Answer: the room-temperature ML-estimated band gap of Nd$_2$Na$_{0.97}$Li$_{0.03}$RuO$_6$ is 1.6 eV.
Answer: the room-temperature ML-estimated band gap of CsAg$_5$(PO$_4$)$_2$ is 1.7 eV.
Answer: the room-temperature ML-estimated band gap of In$_{0.75}$Al$_{0.25}$Ag$_{1.75}$Sb$_{5.75}$Se$_{11}$ is 0.9 eV.
Answer: the room-temperature ML-estimated band gap of GaCr5O8 is 2.0 eV.
Answer: the room-temperature ML-estimated band gap of Cs$_2$Cd$_3$B$_{14.4}$Bi$_{1.6}$O$_{28}$ is 3.2 eV.
Answer: the room-temperature ML-estimated band gap of Sr3DyB3O9 is 6.2 eV.
Answer: the room-temperature ML-estimated band gap of EuMg$_4$B$_3$O$_{10}$ is 3.5 eV.
Answer: the room-temperature ML-estimated band gap of Ca$_2$V$_3$Se$_5$O$_{18}$ is 1.5 eV.